Approximate values from a learned model for materials that may not exist (not simulated directly).

When the NbN(100)/single-layer GaS contact is calculated with ML-r²SCAN+rVV10 with HSE06 band edges (remark: this method failed a lab check), the n-type Schottky barrier height is 0.33 eV.
We ran ML-r²SCAN+rVV10 with HSE06 band edges on Co(0001) in contact with GaPO₄(011̄2) and found that its n-type Schottky barrier height is 2.60 eV.
We ran ML-r²SCAN on Al3Sn2F17 (C2/m) and found that its electronic dielectric constant is 2.06.
We ran ML-r²SCAN with HSE06's shift on amorphous Ta₂Ge₃₅Se₆₃ (remark: a learned potential made the glass; this method failed a lab check) and found that its predicted Tauc optical gap is 1.47 eV.
We ran ML-r²SCAN with hybrid band edges on a-Ru₀.₉B₀.₁O₁.₁₉N₀.₅₁/GaSb (remark: a learned potential made the glass; this method failed a lab check) and found that its conduction-band edge of Ru₀.₉B₀.₁O₁.₁₉N₀.₅₁ above that of GaSb is 0.70 eV.
We ran ML-r²SCAN on the (112̄2) facet of hexagonal K₃Ce₂Mg₁₀ (P6/mmm) and found that its work function φ is 2.86 eV.
We ran ML-r²SCAN+rVV10 on Vac_{Mg} (q = 0) in tetragonal magnesium selenide (P4/nmm) (Mg-rich) and found that its E_form is 4.60 eV.
When Se vacancy (Vac_{Se}) diffusion in cubic barium selenide (Fm3̄m) (ion charge: -2, path: the easiest) is calculated with ML-r²SCAN+rVV10 on a learned potential's paths, the E_mig is 1.60 eV.
When Tm_{Zn} in orthorhombic Sr₂ZnO₃ (Pnma) is calculated with ML-HSE06 (remark: further charges may be stable; 4f levels left out), the (+/0) level relative to the valence band maximum is 4.28 eV.
When Va_{V} (q = 0) in monoclinic vanadium dioxide (P2₁/c) (V-rich) is calculated with ML-r²SCAN+U, the E_form is 5.88 eV.
When triclinic MnW₃O₁₂ (P1̄) is calculated with ML-HSE06, the predicted energy band gap is 1.92 eV.
We ran ML-r²SCAN on a ReTc gate electrode on a-HfO₂ (remark: a learned potential made the glass) and found that its unrelaxed Wad is 2.66 J/m^2.
When cubic SrPd₄Sn₁₂ (Im3̄) is calculated with ML-r²SCAN, the intrinsic resistivity at 300 K is 71 μΩ·cm.
We ran ML-r²SCAN+U on monoclinic Mn₂WO₄ (P2₁/c) and found that its predicted energy band gap is 1.31 eV.
When orthorhombic Ag₂ZrCl₆ (Ccce) is calculated with ML-r²SCAN+rVV10, the hole effective mass mh* is 1.82 m_0.
We ran ML-DD-RSH-CAM with spin-orbit coupling on rhombohedral K₈Pd₆Se₁₃ (R3̄m) and found that its predicted energy band gap is 1.85 eV.
We ran ML-r²SCAN with hybrid band edges on amorphous B2O3 on InAs (remark: a learned potential made the glass; this method failed a lab check) and found that its conduction-band edge of B₂O₃ above that of InAs is 5.11 eV.
We ran ML-r²SCAN on Ag3Mn3VS8 (R-3m) and found that its bulk modulus B0 is 69 GPa.
When Agᵢ diffusion in orthorhombic SrAgScTe₂Se (Cmcm) (ion charge: 1, path: the easiest) is calculated with ML-HSE06 on a learned potential's paths, the E_mig is 0.35 eV.
We ran ML-r²SCAN+rVV10 on triclinic Sr₇Ca₇SiSn₁₆Se₄N₂₈ (P1) (temp. 300 K) and found that its lattice thermal conductivity without isotope scattering is 2.21 W/(m K).
When amorphous SiO₂/HfO₂ with a mixed-oxide dipole layer (75% Ho, 25% Ti) is calculated with ML-r²SCAN (remark: a learned potential made the glass; this method failed a lab check; the HfO2 is largely crystalline), the ΔVt is -0.246 V.
When the interface of In₀.₁₂₅Ga₀.₈₇₅As₀.₂₅Sb₀.₇₅ with Cd₀.₆₈₇₅Mg₀.₃₁₂₅Se₀.₁₈₇₅Te₀.₈₁₂₅, (110) orientation, at the in-plane lattice constant of Hg₀.₅Zn₀.₅Te is calculated with ML-HSE06 + SOC (remark: this method failed a lab check), the valence-band edge of In₀.₁₂₅Ga₀.₈₇₅As₀.₂₅Sb₀.₇₅ above that of Cd₀.₆₈₇₅Mg₀.₃₁₂₅Se₀.₁₈₇₅Te₀.₈₁₂₅ is 0.97 eV.
We ran ML-r²SCAN with HSE06 band edges on Oᵢ in monoclinic AuVO₄ (P2/c) (remark: further charges may be stable) and found that its (+/0) level relative to the valence band maximum is 1.03 eV.
We ran ML-HSE06 + SOC on the interface of InGaAs (50% In) with AlAs, (001) orientation, at the in-plane lattice constant of GaP (remark: this method failed a lab check) and found that its valence-band edge of In₀.₅Ga₀.₅As above that of AlAs is 0.78 eV.